Estimates, from a fitted model

# ML-estimated melting point [kelvins]; ML-estimated thermal conductivity [W/m·K]
MnPb: 1042 8.0
AlHg (R3̄m, #166): 566 53
Ag₂RuBr₆: 616 0.64
CdGe₀.₈₅Si₀.₁₅P₂: 1089 6.4
BaLa4: 1120 9.3
GdFe: 1334 10.2
RbBeF₃: 766 2.07
Yb26Fe8In9: 937 0.98
Rb2CeCl5: 963 0.81
Rb4Ge23: 798 7.3
YbNi₄Ag: 1503 29.4
Ni3(PS4)2: 1051 3.51
TiGa2: 1449 27.4
K₃TbI₆ (Fm3̄m, #225): 913 0.61
NaOSeY: 1676 3.56
KCe₂: 747 8.1
RbDyCdSe₃ (Cmcm, #63): 1382 1.03
Gd₂CdSe₄: 1644 1.79
Te₃PbI₈: 567 0.486
Ga₄La: 1187 24.1
SmHf3InCo3Au: 1567 10.1
LaK₃Br₆: 895 0.71
NaCd13: 602 44.6
Sr(BrO₃)₂: 776 1.63